## Au(111) on Si-ended Mo3Si(110)
ML-r2SCAN+rVV10 results
remark: this method failed a lab check
interfacial work of separation: 2.57 J/m2

## Li(110) on Y2Si2O7(110)
ML-r2SCAN+rVV10 results
remark: this method failed a lab check
interfacial work of separation: 0.97 J/m2

## Zr(0001) on NaCl(110) (rock salt structure)
ML-r2SCAN+rVV10 results
remark: this method failed a lab check
interfacial work of separation: 0.80 J/m2

## Ta(110) on MoB2(10−14)
ML-r2SCAN+rVV10 results
remark: this method failed a lab check
interfacial work of separation: 4.85 J/m2

## Sb(0001) on NiSi(210) (MnP structure)
ML-r2SCAN+rVV10 results
remark: this method failed a lab check
interfacial work of separation: 1.09 J/m2

## Pd(111) on WSi-ended W5Si3(110) (W5Si3 structure)
ML-r2SCAN+rVV10 results
remark: this method failed a lab check
interfacial work of separation: 4.95 J/m2

## CuZn(110) on α-cristobalite-type SiO2(001)
ML-r2SCAN+rVV10 results
remark: this method failed a lab check
interfacial work of separation: 1.56 J/m2

## Hf(0001) on TiO2(101) (rutile structure)
ML-r2SCAN+rVV10 results
remark: this method failed a lab check
interfacial work of separation: 3.30 J/m2

## Al(001) on ZrN(001)
ML-r2SCAN+rVV10 results
remark: this method failed a lab check
interfacial work of separation: 1.85 J/m2

## Cr(110) on Na2O(110)
ML-r2SCAN+rVV10 results
remark: this method failed a lab check
interfacial work of separation: 1.72 J/m2

## Ga(010) on MgO(110)
ML-r2SCAN+rVV10 results
remark: this method failed a lab check
interfacial work of separation: 1.54 J/m2

## CuZn(110) on LaPO4(010)
ML-r2SCAN+rVV10 results
remark: this method failed a lab check
interfacial work of separation: 0.51 J/m2